Crystal, Theory, Remark, Work of separation [J/m²]
P6/mmm FeSn(0001) on Fd-3m ZnAl2S4(110), ML-r2SCAN+rVV10, this method failed a lab check, 1.17